ML estimates for possibly hypothetical materials (not first-principles results)

ML-r2SCAN run on tungsten monoboride in #141 finished: direction-averaged coefficient of linear thermal expansion (CLTE) at 300 K = 5.5 ppm/K
an ML model of the study of adsorption in HSE06 (starting from r2SCAN+rVV10's structures) run on GaHGeAs in R-3m, (01-15) surface finished: ΔE_ads(COOH) at the HSE06 level = -0.63 eV
ML-r2SCAN with HSE06 band edges run on strontium metasilicate in #2, potassium-on-strontium substitution (K_Sr), in the growth limit that most favours this defect (remark: further charges may be stable) finished: formation energy with the Fermi level at midgap = -0.12 eV
ML-r2SCAN run on ZrOs/β-Ga2O3(100) Schottky contact finished: interfacial energy per unit area (γ_int) = -1.89 J/m^2
ML-r2SCAN run on Ga2Au2Pt3 in #166 finished: formation enthalpy = -0.37 eV/atom
ML-HSE06 with spin–orbit coupling run on Al0.125Ga0.875As/ZnS0.4375Te0.5625 on GaAs(001) (remark: this method failed a lab check) finished: conduction band offset Ec(second layer) − Ec(first layer) = 0.37 eV
ML-r2SCAN+rVV10 run on CsCl-type TbMg(111) on hexagonal GaN(11-20) (remark: this method failed a lab check) finished: work of separation = 2.70 J/m^2
ML-r2SCAN run on (10-12) CuTiSc surface in #194 finished: work function φ = 3.61 eV